Learned estimates of DFT results for possibly hypothetical materials (not calculations).

an ML model of a dielectric-dependent hybrid + SOC gives a β-Al$_{1.5}$In$_{0.25}$Ga$_{0.25}$O$_3$/β-AlGa$_{0.5}$In$_{0.5}$O$_3$ heterostructure, pseudomorphic on β-Al$_{0.5}$In$_{0.5}$GaO$_3$(001) (remark: this method failed a lab check) a CBM of β-AlIn$_{0.5}$Ga$_{0.5}$O$_3$ relative to β-Al$_{1.5}$In$_{0.25}$Ga$_{0.25}$O$_3$ of -0.63 eV.